Estimates, from a fitted model

ML-estimated Debye temperature θ_D [kelvin]:
TaSnNi2: 216
In2HfO5: 421
K2Mn17: 335
IrVNiPt: 376
LaGe4: 282
TaReGe: 303
La(CoFe)2: 267
BaSr2Co2Ag2As4: 231
HoAuAs2: 219
Ti2AlCo: 473
AlBRe: 548
NdPt2B2C: 356
BaGa2Cd2: 220
LuIn2: 195
La2Ni5Si4: 391
YSi5Co: 550
Fe0.9Ni0.1: 421
CaPtGe3: 263
Ge3Ir (Im-3, #204): 278
GdIr3: 201
Zr(CrO4)2: 368
Pt(CuGe)2: 278
ScTe2Pt2C: 218
Mo5As1.77B1.23 (I4/mcm, #140): 441